These calculated values have been blurred a little, so none is exact.

The energy difference, interfacial interstitial minus principal interface site that approximate r²SCAN assigns to substitutional N on Ge or Si sites at the Si0.75Ge0.25/Si(110) interface (1.19×10¹⁴ per cm²) (remark: another sort of site lies lower; the alloy is an ordered stand-in) is -0.2 eV.
Evaluating the complex binding energy (energy cost of separating the pair) for neutral defects for the C(Si)-C(Si) complex in zinc blende SiGe (F-43m, an ordered alloy) (remark: C_Si–C_Si can rearrange into a lower defect; C_Si(0) can rearrange into a lower defect) with approximate HSE06 gives -0.22 eV.
Approximate r²SCAN puts the lowest energy found at a separation of 5.92 Å relative to the nearest-neighbor pair (charge state +2) for S on As's site next to S on As's site in CuAu-I ordered InGaAs2 (P-4m2, an ordered alloy) at about -0.4 eV.
Approximate r2SCAN+rVV10 with HSE06 band edges | the cubic SiC2N4(100)/tetragonal Ba2ZrO4(001) heterointerface | conduction band discontinuity ΔE_c (positive if higher in the film) | 0.7 eV
This section concerns the Sn(In)-Va(As) complex in CuAu-I ordered InGaAs2 (P-4m2, an ordered alloy), whose complex binding energy (energy cost of separating the pair) for neutral defects in approximate HSE06 is -0.22 eV.
The approximate r2SCAN+rVV10 with HSE06 band edges prediction for the valence band discontinuity ΔE_v (positive if higher in the film) of the cubic LaAlO3(100)/hexagonal GaN(11-20) heterointerface is about -1.94 eV.
Estimated upper limit of the migration energy for three-dimensional diffusion for Y migration by the vacancy mechanism in GeO2 (P42/mnm, rutile, on Ge's site, paired with a vacancy of Ge, charge -5) (remark: The guest and the vacancy have formal charges of one sign, so they may repel, and be kept together only by the definition) (approximate r²SCAN): 2.38 eV.
The approximate HSE06 prediction for the metastable (0/-1) acceptor level above the valence band of the In(Hf)-In(Hf) complex in monoclinic hafnia is 1.21 eV.
Density functional theory with approximate r²SCAN puts the interfacial segregation energy relative to bulk In0.25Ga0.75As for Sn replacing Ga or In at the interface of In0.25Ga0.75As grown on GaAs(001) (0.78×10¹⁴ per cm²) at about 0.11 eV.
As for the Sn(Ga)-W(In) complex in InGaZnO4 (IGZO) (P2/m, an ordered alloy) (remark: Sn_Ga–W_In(+4) can rearrange into a lower defect; Sn_Ga–W_In(+4) may not be converged; Sn_Ga–W_In(+3) can rearrange into a lower defect), the (+4/+3) transition level above the valence band with approximate HSE06 comes out at 1.63 eV.
The entry for C on B's site next to a vacancy of B in BN (F-43m) records the approximate HSE06 complex binding energy (energy cost of separating the pair) for neutral defects as about 4.8 eV.
Within approximate HSE06, the complex binding energy (energy cost of separating the pair) for neutral defects for the Va(O)-Va(O) complex in α-tin monoxide (P4/nmm) comes to about 0.47 eV.
Within the approximate r2SCAN+rVV10 with HSE06 band edges approximation, the conduction band discontinuity ΔE_c (positive if higher in the top layer) for a vertical WTeSe/MoTe2 heterostructure of monolayers takes the value -0.3 eV.
Our approximate HSE06 estimate of the complex binding energy (energy cost of separating the pair) for (C(O)-Mg(Al))[0] formed from C(O)[+1] + Mg(Al)[-1] for the C(O)-Mg(Al) complex in α-aluminum oxide is 0.46 eV.
The approximate HSE06 data give the interfacial segregation energy relative to bulk InP for Cd in place of Ga or In at the interface of In0.5Ga0.5As on InP(001) (1.43×10¹⁴ per cm²) as -0.25 eV.
Approximate r2SCAN+rVV10 with HSE06 band edges puts the conduction band discontinuity ΔE_c (positive if higher in the film) for the trigonal La2O3(0001)/hexagonal GaS(0001) heterointerface at 3.79 eV.
Within approximate HSE06, the metastable (+1/0) donor level below the conduction band for the F(O)-P(Si) complex in low quartz (silica) comes to about 5.0 eV.
